crystal, symmetry, theory, absorption of a small sphere in water (400 to 700 nm) [μm²/μm³]
monoclinic CoRh₆Zn, C2/m, ML-r2SCAN, 8.06
tetragonal Sr₂AgAu₂, P4/mbm, ML-r2SCAN, 35.5
triclinic Zr₅Sc₂₁Ge₆Pt₃, P1̄, ML-r2SCAN, 17.0
hexagonal Ca₃Rh₂PdBe₃, P6̄2m, ML-r2SCAN, 20.8